crystal	space group	method	result
AgAuF3	Pmmn	ML-PBEsol+U	high-frequency dielectric constant 5.6
YScIn2O6	R3	ML-hybrid DFT (HSE06)	high-frequency dielectric constant 4.0
Ca2Pt(OH)8	P2_1/c	ML-hybrid DFT (HSE06)	high-frequency dielectric constant 3.1
Cs2K6La3SCl21	Fm-3m	ML-r²SCAN and r²SCAN+rVV10	high-frequency dielectric constant 2.7
NaLi3Ca4Co4W4O24	C2/m	ML-hybrid DFT (HSE06)	high-frequency dielectric constant 4.7
TiP2O6F2	P-3m1	ML-DFT (r2SCAN)	high-frequency dielectric constant ε_∞ (r2SCAN) 3.1
Tl2GeO5	C2/c	ML-DFT (r2SCAN)	high-frequency dielectric constant ε_∞ (r2SCAN) 5.6
In2GaAs3	I-4m2	ML-hybrid DFT (HSE06)	high-frequency dielectric constant 11